{"formula": "ScAl28In3O48", "sg": "Ibam", "case": "interstitial In, in the growth that favours it most", "xc": "ML-r2SCAN with HSE06 band edges", "remark": "further charges may be stable", "formation energy with the Fermi level at midgap [eV]": 4.48}
{"formula": "KInBrCl", "sg": "P4mm", "case": "Cl vacancy, in the growth that favours it most", "xc": "ML-r2SCAN+rVV10 with HSE06 band edges", "remark": "further charges may be stable", "formation energy with the Fermi level at midgap [eV]": 1.00}
{"formula": "C₁₂H₁₂DyNaO₁₂", "sg": "C222₁, #20", "case": "V_Dy defect, at the chemical potential limit most favorable to the defect", "xc": "ML-r2SCAN with HSE06 band edges", "remark": "further charges may be stable", "formation energy with the Fermi level at midgap [eV]": 4.46}
{"formula": "SrCaZn2As3", "sg": "C2/m", "case": "interstitial H", "xc": "an ML model of the study of a defect (r2SCAN, against HSE06's band edges)", "remark": "further charges may be stable", "formation energy of the defect with the Fermi level at mid-gap, under growth conditions that favour it [eV]": 1.35}
{"formula": "CdZnTe2", "sg": "I-42d", "case": "Al on Zn's site", "xc": "an ML model of the study of a defect (r2SCAN+rVV10, against HSE06's band edges)", "remark": "further charges may be stable", "formation energy of the defect with the Fermi level at mid-gap, under growth conditions that favour it [eV]": 0.01}
{"formula": "SnMgCaSiP₄", "sg": "Pc, #7", "case": "V_P defect, at the chemical potential limit most favorable to the defect", "xc": "ML-r2SCAN+rVV10 with HSE06 band edges", "remark": "further charges may be stable", "formation energy with the Fermi level at midgap [eV]": 2.00}
{"formula": "ReLi₅O₆", "sg": "C2/m, #12", "case": "Ta_Re defect, at the chemical potential limit most favorable to the defect", "xc": "ML-r2SCAN with HSE06 band edges", "remark": "further charges may be stable", "formation energy with the Fermi level at midgap [eV]": 0.90}
{"formula": "TiCuNaS₃", "sg": "Pnma, #62", "case": "Se_S defect, at the chemical potential limit most favorable to the defect", "xc": "ML-r2SCAN with HSE06 band edges", "remark": "further charges may be stable", "formation energy with the Fermi level at midgap [eV]": 0.17}
{"formula": "CoGeTe", "sg": "Pbca, #61", "case": "Sb_Te defect, at the chemical potential limit most favorable to the defect", "xc": "ML-r2SCAN with HSE06 band edges", "remark": "further charges may be stable", "formation energy with the Fermi level at midgap [eV]": 0.44}
{"formula": "Nb₃TaLi₄O₁₂", "sg": "R3, #146", "case": "W_Nb defect", "xc": "an ML model of the study of a defect (r2SCAN, against HSE06's band edges, with one trapped carrier's self-interaction removed)", "remark": "further charges may be stable", "formation energy of the defect with the Fermi level at mid-gap, under growth conditions that favour it [eV]": -1.63}
{"formula": "dithulium trisulfide (Tm₂S₃)", "sg": "P2₁/m, #11", "case": "O_S defect", "xc": "an ML model of the study of a defect (r2SCAN, against HSE06's band edges, with one trapped carrier's self-interaction removed)", "remark": "further charges may be stable", "formation energy of the defect with the Fermi level at mid-gap, under growth conditions that favour it [eV]": 0.96}
{"formula": "SrSnB₂O₆", "sg": "R3̄, #148", "case": "V_O defect, at the chemical potential limit most favorable to the defect", "xc": "ML-r2SCAN with HSE06 band edges", "remark": "further charges may be stable", "formation energy with the Fermi level at midgap [eV]": 2.19}
{"formula": "B2CS", "sg": "I-42d", "case": "Si on B's site", "xc": "an ML model of the study of a defect (r2SCAN, against HSE06's band edges)", "remark": "further charges may be stable", "formation energy of the defect with the Fermi level at mid-gap, under growth conditions that favour it [eV]": 1.77}
{"formula": "ScAgBaPo₃", "sg": "P2₁/m, #11", "case": "Nb_Po defect, at the chemical potential limit most favorable to the defect", "xc": "ML-r2SCAN+rVV10 with HSE06 band edges", "remark": "further charges may be stable", "formation energy with the Fermi level at midgap [eV]": 3.54}
{"formula": "CsYZnTe3", "sg": "Cmcm", "case": "I on Te's site, in the growth that favours it most", "xc": "ML-r2SCAN+rVV10 with HSE06 band edges", "remark": "further charges may be stable", "formation energy with the Fermi level at midgap [eV]": 0.59}
{"formula": "MgZnSe2", "sg": "Pmn21", "case": "Mo on Se's site", "xc": "an ML model of the study of a defect (r2SCAN+rVV10, against HSE06's band edges, with one trapped carrier's self-interaction removed)", "remark": "further charges may be stable", "formation energy of the defect with the Fermi level at mid-gap, under growth conditions that favour it [eV]": 4.16}